Surrogate-model predictions

[surrogate r2SCAN+rVV10] NbTe2(10-1) (C2/m)/Cd(0001) (P6_3/mmc): work of separation = 0.45 J/m²
[surrogate r2SCAN+rVV10] WSi2(101) (I4/mmm)/NaMgAs(101) (P4/nmm) (remark: this method failed a lab check: work of separation): work of separation = 1.18 J/m²
[surrogate r2SCAN+rVV10] Pb(110) (Fm-3m)/InSe(0001) (R3m) (remark: this method failed a lab check: work of separation): work of separation = 0.35 J/m²
[surrogate r2SCAN+rVV10] ZnSe(110) (F-43m)/ZrGeTe4(010) (Cmc2_1): work of separation = 0.29 J/m²
[surrogate r2SCAN+rVV10] P6/mmm BaAg5(0001) on P-3m1 ZrS2(0001) (remark: this method failed a lab check: work of separation): work of separation = 0.97 J/m²
[surrogate r2SCAN+rVV10] Cu3Sn(100) (Pmmn)/NbSb2(20-1) (C2/m): work of separation = 1.64 J/m²
[surrogate r2SCAN+rVV10] Pmc21 InGaN2(100) [wurtzite (11-20)] on Fd-3m ZnAl2O4(100): work of separation = 3 J/m²
[surrogate r2SCAN+rVV10] BaZrN2(001) (P4/nmm)/KSnAs(10-10) (P6_3mc): work of separation = 0.95 J/m²
[surrogate r2SCAN+rVV10] CoSi(110) (P2_13)/Sr2B2O5(001) (P2_1/c) (remark: this method failed a lab check: work of separation): work of separation = 0.82 J/m²
[surrogate r2SCAN+rVV10] HoRh(111) (Pm-3m)/La(111) (Fm-3m): work of separation = 2.84 J/m²
[surrogate r2SCAN+rVV10] ZrB2(11-20) (P6/mmm)/ScSb(100) (Fm-3m): work of separation = 2.06 J/m²
[surrogate r2SCAN+rVV10] Fe3C(010) (Pnma)/AgInS2(101) (I-42d) (remark: this method failed a lab check: work of separation): work of separation = 2.48 J/m²
[surrogate r2SCAN+rVV10] Sc(0001) coating on quartz-structured GeO2(0001) (remark: this method failed a lab check: a work of adhesion's change between two substrates): work of separation = 3.59 J/m²
[surrogate r2SCAN+rVV10] Ta3AlC2(0001) (P6_3/mmc)/MoB2(10-14) (R-3m): work of separation = 5.19 J/m²
[surrogate r2SCAN+rVV10] Hf(0001) coating on NbN(110) (remark: this method has passed no lab check, and failed one on pairs that react): work of separation = 4.25 J/m²
[surrogate r2SCAN+rVV10] W(110) (Im-3m)/Ir2Si(100) (Pnma): work of separation = 5.46 J/m²
[surrogate r2SCAN+rVV10] Y3Ge5(011) (Fdd2)/Au(100) (Fm-3m): work of separation = 2.32 J/m²
[surrogate r2SCAN+rVV10] Ta(110) coating on MoB(110) (remark: this method has passed no lab check, and failed one on pairs that react): work of separation = 4.69 J/m²
[surrogate r2SCAN+rVV10] Rh(100) (Fm-3m)/Ti3AlC(111) (Pm-3m): work of separation = 6.07 J/m²
[surrogate r2SCAN+rVV10] GaAs(111)A (F-43m)/InP(111)B (F-43m): work of separation = 2.37 J/m²
[surrogate r2SCAN+rVV10] P4/mbm Mo3B2(110) on Fm-3m HfC(100): work of separation = 4.12 J/m²
[surrogate r2SCAN+rVV10] NiAs(10-10) (P6_3/mmc)/Bi2Se3(0001) (R-3m) (remark: this method failed a lab check: work of separation): work of separation = 0.3 J/m²
[surrogate r2SCAN+rVV10] K2S(111) (Fm-3m)/Cu2O(111) (Pn-3m): work of separation = 0.62 J/m²
[surrogate r2SCAN+rVV10] ScB2(10-11) (P6/mmm)/HfZrO4(110) (P-1) [baddeleyite (110)] (remark: this method failed a lab check: work of separation): work of separation = 1.57 J/m²
[surrogate r2SCAN+rVV10] ErMg(111) (Pm-3m)/La2Si2O7(001) (P2_1/c) (remark: this method failed a lab check: work of separation): work of separation = 2.07 J/m²
[surrogate r2SCAN+rVV10] Pm-3m NbIr3(100) on P6/mmm ZrB2(11-20): work of separation = 5.33 J/m²
[surrogate r2SCAN+rVV10] Cr(100) (Im-3m)/IrAs3(100) (Im-3) (remark: this method failed a lab check: work of separation): work of separation = 3.12 J/m²
[surrogate r2SCAN+rVV10] Pd3Sn(111) (Pm-3m)/Mo3Ge(110) (Pm-3n): work of separation = 3.77 J/m²
[surrogate r2SCAN+rVV10] TaNi2(001) (I4/mmm)/PbTe(100) (Fm-3m) (remark: this method failed a lab check: work of separation): work of separation = 2.18 J/m²
[surrogate r2SCAN+rVV10] TiAl(101) (P4/mmm)/HfO2(110) (Fm-3m) (remark: this method failed a lab check: work of separation): work of separation = 1.95 J/m²
[surrogate r2SCAN+rVV10] P42/n Zr3Ge(100) on P6/mmm ThIr5(10-10): work of separation = 4.99 J/m²
[surrogate r2SCAN+rVV10] Tb(0001) (P6_3/mmc)/ZrO2(111) (Fm-3m) (remark: this method failed a lab check: work of separation): work of separation = 1.81 J/m²